crystal & symmetry & case & theory & remark & result \\
\hline
a-Ge0.07Sb0.12Te0.58Se0.23 & - & - & ML-r2SCAN+D3 & a learned potential made the glass & ΔE_form 0.0 eV per atom \\
Zn7 Zr1(001) surface & P4/mmm & - & ML-DFT (r2SCAN) & - & γ_surf 1.2 J/m² \\
a-SiSrOxNy (Si:Sr = 55:45, O:N = 60:40) & - & - & ML-DFT (r2SCAN) & a learned potential made the glass & ΔE_form -2.3 eV per atom \\
Ca15O2 & P-3 & - & ML-DFT (r2SCAN) & - & E_form -0.7 eV per atom \\
Cl5 K2 O1 Tc1(210) surface & Pnma & from the bulk band edges & ML-DFT (r2SCAN) & - & ionization energy 6.2 eV \\
S3 V2(100) surface & P21/m & - & ML-RPBE & - & CO adsorption energy using the revised PBE functional of Hammer, Hansen and Nørskov -0.5 eV \\
Ta0.88Ag0.12 amorphous alloy & - & - & ML-r2SCAN+rVV10 & a learned potential made the glass & Young's modulus of elasticity 127 GPa \\
largely disordered HfIr on amorphous HfO2 with 4.5 O/nm² between them & - & - & ML-DFT (r2SCAN) & a learned potential made the glass; this method failed a lab check & Φm,eff 3.9 eV \\
Eu2SiO4 & P21/c & - & ML-DFT (r2SCAN) & - & mh 34 m₀ \\
Pm-3n Nb3Ge(110) on Cc Cu2SiS3(010) & - & - & ML-r2SCAN+rVV10 with HSE06 band edges & this method failed a lab check & electron Schottky barrier 1.4 eV \\
WMn4NbB2 & I4/mcm & (110) surface & ML-DFT (r2SCAN) & - & γ_surf 2.7 J/m² \\
Sc4Mg3Ru & P4/mmm & - & ML-DFT (r2SCAN) & - & unscreened plasma frequency 3.3 eV \\
P4/nmm LaCuOSe(102) on Fddd Sc2S3(001) & - & - & ML-r2SCAN+rVV10 & this method failed a lab check & ideal work of separation (W_sep) 1.0 J/m² \\
solid solution of nitrogen in cobalt at a temperature of 800 K & - & - & ML-DFT (r2SCAN) & - & ΔG_seg at grain boundaries -0.6 eV \\
ordered In0.25Ga0.75N & Cm & P_N & ML-hybrid DFT (HSE06) & further charges may be stable & (0/+) charge transition level above the VBM 0.3 eV \\
crystalline Zr3TaC4 on top of amorphous ZrO2, with 7 interfacial O atoms per nm² & - & - & ML-DFT (r2SCAN) & a learned potential made the glass; this method failed a lab check & Φm,eff 3.7 eV \\